MgInF₅ (P1̄) was studied in ML-r²SCAN, where its valence-band hole effective mass equals 8 m_0.

Within ML-r²SCAN+rVV10, RbBaHgAs (P1̄) is found to have an effective mass of electrons of 0.5 m_0.

Within ML-r²SCAN, a (101̄4)-oriented surface of Pd₃IrSe₄ (P3̄m1) is found to have a specific surface energy of 0.5 J/m2.

WSeS (P3̄m1) was studied in ML-r²SCAN+rVV10, where its average linear thermal expansivity at T = 300 K equals 7 ×10⁻⁶ K⁻¹.

Within ML-r²SCAN, Ga₅Ge₂Bi (R32) is found to have a rigidity modulus of 23 GPa.

Within an ML model of a dielectric-dependent hybrid+SOC, the LaLuO₃/KTaₓNb₁₋ₓO₃ (x = 0.75) heterojunction on a (001) YLuO₃ substrate (remark: this method failed a lab check) is found to have a valence band lineup (LaLuO₃ measured from KTa₀.₇₅Nb₀.₂₅O₃) of 0.3 eV.

Cs₄TlCl₆ (P4/mnc) was studied in ML-r²SCAN and r²SCAN+rVV10, where its optical permittivity ε_opt equals 3.0.

Within ML-r²SCAN, a (0 1 0)-oriented surface of V₅Mo₆Al (Cmmm) is found to have an electron work function of 4.7 eV.

Within ML-r²SCAN, NbRhIrGa (I-4m2) is found to have a resistivity ρ at 300 K of 26 uOhm cm.

Within ML-r²SCAN+rVV10, the 1L-ZrSe₂/Ti(101̄1) interface is found to have an unrelaxed interfacial cleavage energy of 2.8 J/m2.

Within ML-r²SCAN+rVV10, monolayer MoSSe (Se side down) on MoSi2(110) is found to have an unrelaxed interfacial cleavage energy of 0.8 J/m2.

Within ML-r²SCAN, RaAc₂In₄Si₂S₁₄ (R3) (300 K) is found to have a lattice thermal conductivity κ_pure of isotopically pure material of 0.6 W m⁻¹ K⁻¹.

Within ML-HSE, a (0 1 0)-oriented surface of Sr₃SiICl (Fddd) (from the bulk band edges) is found to have an ionization energy of 2.8 eV.

Within an ML model of a learned potential, amorphous As69Al31 oxide is found to have a density of 3.3 g/cm^3.

Pr2Be26Ir3W (P4/mmm) was studied in ML-r²SCAN, where its resistivity ρ at 300 K equals 33 uOhm cm.

Within ML-r²SCAN, a (1 0 0)-oriented surface of CaMgZn₄ (F4̄3m) is found to have an electron work function of 3.6 eV.